Surrogate-model predictions

Q: What does estimated r²SCAN+rVV10 give for YPtSb(110) with an AgAlSe2(110) overlayer?
A: The work of separation is 1.13 J/m².

Task: estimate the estimated r²SCAN+rVV10 result for CoPt(100) with an YSb(100) overlayer.
Answer: work of separation 2.71 J/m²

Q: What does estimated r²SCAN+rVV10 give for CdF2(110) with a Pt5Se4(001) overlayer (remark: this method failed a lab check: work of separation)?
A: The work of separation is 0.62 J/m².

Task: estimate the estimated r²SCAN+rVV10 result for InSe(0001) (P-6m2) with a Sr4As2O(110) overlayer.
Answer: work of separation 0.45 J/m²